{"formula": "ordered Zn3.5Mg3.5O5S2", "sg": "Fdd2, No. 43", "xc": "ML-DFT (r2SCAN)", "predicted electronic band gap [eV]": 2.45}
{"formula": "PdNi6N", "sg": "P4/mmm, No. 123", "xc": "ML-hybrid DFT (HSE06)", "predicted electronic band gap [eV]": 0.00}
{"formula": "CsMnRhCl6", "sg": "P312", "xc": "ML-r²SCAN+U+rVV10", "electron band mass [m_0]": 9.4}
{"formula": "orthorhombic Si2N2O(100)/tetragonal Hf2Ge(101) stack", "xc": "ML-r²SCAN+rVV10", "remark": "this method failed a lab check", "work per unit area to separate the interface into two free surfaces [J m-2]": 3.33}
{"formula": "Ti3ZnBi2Sr2O12", "sg": "C2, No. 5", "xc": "ML-r²SCAN+U+rVV10, with HSE06's ε∞", "static k value": 40.1}
{"formula": "post-perovskite ZnGeO3", "case": "Ti interstitial", "xc": "an ML model of the study of a defect (r²SCAN, against HSE06's band edges, with one trapped carrier's self-interaction removed)", "remark": "further charges may be stable", "E_form (mid-gap Fermi level, growth conditions favoring the defect) [eV]": 1.81}
{"formula": "Al35TiAs18P18", "sg": "Pm, No. 6", "case": "at 300 K", "xc": "ML-r²SCAN+rVV10", "lattice thermal conductivity κl in the absence of isotopic disorder [W m⁻¹ K⁻¹]": 27.1}
{"formula": "SrPO3F", "sg": "P21/c, No. 14", "xc": "ML-DFT (r2SCAN)", "ε∞": 2.51}